Estimates for ideal, clean interfaces

ThRh3(110)/IrAs3(110) interface
functional: surrogate r²SCAN+rVV10
remark: this method failed a lab check: work of separation
ideal work of separation: 3.8 J/m²

CoGe(110)/NbSe2(0001) interface
functional: surrogate r²SCAN+rVV10
ideal work of separation: 1.31 J/m²

I4/mcm Fe2B(211) on Fm-3m Co(110)
functional: surrogate r²SCAN+rVV10
ideal work of separation: 4.47 J/m²

Pt(100)/TiSi2(001) [Cmcm] interface
functional: surrogate r²SCAN+rVV10
ideal work of separation: 5.29 J/m²

BaAg2(112)/NaMgAs(101) interface
functional: surrogate r²SCAN+rVV10
remark: this method failed a lab check: work of separation
ideal work of separation: 0.99 J/m²

YNi2(100)/Au(111) interface
functional: surrogate r²SCAN+rVV10
ideal work of separation: 3.06 J/m²

CuS(0001)/Zr3Al3C5(0001) interface
functional: surrogate r²SCAN+rVV10
ideal work of separation: 2.44 J/m²

Hf(0001)/LaPd3(100) interface
functional: surrogate r²SCAN+rVV10
ideal work of separation: 4.49 J/m²

P4/mmm FePt(101) on Fd-3m Ge(110)
functional: surrogate r²SCAN+rVV10
remark: this method failed a lab check: work of separation
ideal work of separation: 2.52 J/m²

ZnO(10-10)/Sr2Si(100) interface
functional: surrogate r²SCAN+rVV10
ideal work of separation: 1.89 J/m²

Cr2AlC(0001)/rhombohedral Ga2O3(0001) interface
functional: surrogate r²SCAN+rVV10
remark: this method failed a lab check: work of separation
ideal work of separation: 2.99 J/m²

Pm-3m BaZrO3(100) on Pm-3m CsBr(110)
functional: surrogate r²SCAN+rVV10
ideal work of separation: 0.64 J/m²

P63/mmc Ti2GaC(0001) on P6/mmm CoSn(0001)
functional: surrogate r²SCAN+rVV10
ideal work of separation: 4.93 J/m²

Sr(001)–B-type pentoxide-structured Nb2O5(100) interface
functional: surrogate r²SCAN+rVV10
remark: this method failed a lab check: a work of adhesion's change between two substrates
ideal work of separation: 1.86 J/m²

Co(0001)–Ga2O3(11−20) (corundum type) interface
functional: surrogate r²SCAN+rVV10
remark: this method failed a lab check: a work of adhesion's change between two substrates
ideal work of separation: 1.63 J/m²

Hf(0001)–fluorite-structured CeO2(111) interface
functional: surrogate r²SCAN+rVV10
remark: this method failed a lab check: a work of adhesion's change between two substrates
ideal work of separation: 3.42 J/m²